Estimates, from a fitted model

For each compound: ML-estimated elastic constant c11 [GPa]; ML-estimated highest zone-centre phonon frequency [cm⁻¹]
ILi3S4W 39 527
Sn0.1Zr0.9Te2 76 227
Sn3As4 (P63, hexagonal) 80 209
LaIr4Sb12 190 212
TmNi2In2C 200 525
Sr3Hf2IF13 100 597
Rh2S3Zn0.48O11.52 130 1186
Pt0.4Ge0.6 200 239